# ML estimates for real and hypothetical materials (not calculations)

Within ML-DFT-r2SCAN, SrScO(AsO4) (space group Pm, monoclinic) is found to have a conduction-band effective mass of 0.57 mₑ.
FrLi3Cl4 (space group Cmcm, orthorhombic) was studied in ML-DFT-r2SCAN, where its conduction-band effective mass equals 0.44 mₑ.
Gd2Te4O11 (space group C2/c, monoclinic) was studied in ML-DFT-r2SCAN, where its conduction-band effective mass equals 2.57 mₑ.
Within ML-DFT-r2SCAN, Rb2Cu(O2)4 (space group P-1) is found to have a conduction-band effective mass of 7.8 mₑ.
Mg2Zn4H9Cl2O9F (space group Pnma) was studied in ML-r2SCAN+rVV10, where its conduction-band effective mass equals 0.46 mₑ.
ordered Zr0.25Ti0.75O2 (space group C2/c, monoclinic) was studied in ML-DFT-r2SCAN, where its conduction-band effective mass equals 2.58 mₑ.
Within ML-r2SCAN+rVV10, C6H8GdNO9S (space group P-1, triclinic) is found to have a conduction-band effective mass of 13.2 mₑ.
Within ML-DFT-r2SCAN, rubidium tetrafluoroborate (RbBF4) (space group Pnma, orthorhombic) is found to have a conduction-band effective mass of 0.60 mₑ.
CsK2Cd2Cl7 (space group P2/c, monoclinic) was studied in ML-r2SCAN+rVV10, where its conduction-band effective mass equals 0.50 mₑ.
Within ML-r2SCAN+rVV10, Si2O3Cl2 (space group C2, monoclinic) is found to have a conduction-band effective mass of 0.53 mₑ.
Within ML-r2SCAN+rVV10, Rb2CeAg2S4 (space group P42/nmc, tetragonal) is found to have a conduction-band effective mass of 27.1 mₑ.
GdTiO2 (space group R-3m, rhombohedral) was studied in ML-DFT-r2SCAN, where its conduction-band effective mass equals 1.28 mₑ.
Rb10Tc2AuI7Br10 (space group P-1, triclinic) was studied in ML-r2SCAN+rVV10, where its conduction-band effective mass equals 13.2 mₑ.
Within ML-DFT-r2SCAN, Be2(BO3)I (space group R-3c, rhombohedral) is found to have a conduction-band effective mass of 0.82 mₑ.
RbP5 (space group Pmc21, orthorhombic) was studied in ML-r2SCAN+rVV10, where its conduction-band effective mass equals 0.88 mₑ.
Within ML-r2SCAN+rVV10, magnesium selenide (MgSe) (space group P63/m, hexagonal) is found to have a conduction-band effective mass of 0.264 mₑ.
Within ML-r2SCAN+rVV10, Ag2HgP8 (space group P21/c, monoclinic) is found to have a conduction-band effective mass of 0.48 mₑ.
Within ML-DFT-r2SCAN, RaTi4O9 (space group Pmmn, orthorhombic) is found to have a conduction-band effective mass of 2.46 mₑ.
Within ML-r2SCAN+rVV10, ordered KBr0.5Cl0.5 (space group P4/mmm, tetragonal) is found to have a conduction-band effective mass of 0.41 mₑ.
SrCuTaSe4 (space group P21/m) was studied in ML-r2SCAN+rVV10, where its conduction-band effective mass equals 1.26 mₑ.
Within ML-r2SCAN+rVV10, Rb2AuBr7 (space group I4/mmm, tetragonal) is found to have a conduction-band effective mass of 0.35 mₑ.
Rb3(SO4)F (space group P-43m, cubic) was studied in ML-DFT-r2SCAN, where its conduction-band effective mass equals 0.51 mₑ.
Sr2TmTaSe6 (space group P21/c, monoclinic) was studied in ML-DFT-r2SCAN, where its conduction-band effective mass equals 0.52 mₑ.
Rb2Ce2Ge2O7 (space group P-3m1, trigonal) was studied in ML-DFT-r2SCAN, where its conduction-band effective mass equals 4.8 mₑ.